Estimated by a model fitted to DFT

ML-estimated HSE06 run on wurtzite AlN in P63mc, As substituting for N paired with substitutional As on the N sublattice finished: energy released by the reaction As_N(+1) + As_N(+1) → As_N–As_N(+2) = 1.31 eV
estimated HSE06 run on 4H-SiC, Ta on the Si site next to a Cr atom at an interstitial site finished: binding energy (attraction positive) for Ta_Si(-1) + Cr_i(0) → Ta_Si–Cr_i(-1) = 1.42 eV
ML-HSE06 run on β-Si3N4, Re occupying one Si site and one Al atom in place of a host Si atom side by side finished: fixed-charge binding energy for Al_Si(-1) + Re_Si(-2) → Al_Si–Re_Si(-3) = -0.99 eV
ML-estimated HSE06 run on diamond cubic Si in Fd-3m, nearest-neighbor pair of a Cr atom at an interstitial site and S on the Si site finished: binding energy (positive if they attract) (S_Si(0) + Cr_i(+1) → S_Si–Cr_i(+1)) = 1.23 eV
ML-predicted HSE06 run on cubic BAs in F-43m, substitutional Cu on the B site directly beside Si on the As sublattice finished: binding energy of the -2 complex = -0.29 eV
ML-HSE06 run on monoclinic Ga2O3, La substituting for Ga paired with Mo in place of one Ga atom finished: reaction energy gain for La_Ga(0) + Mo_Ga(+2) → La_Ga–Mo_Ga(+2) = 0.09 eV
ML-predicted HSE06 run on InGaZnO4 in P2/m, Ga vacancy as a nearest neighbour of Ta occupying one Zn site, an ordered alloy finished: binding energy evaluated at mid-gap = 2.98 eV
estimated HSE06 run on monoclinic ZrO2, Be_Zr-K_i complex finished: binding energy of the pair in charge state +1 = 1.21 eV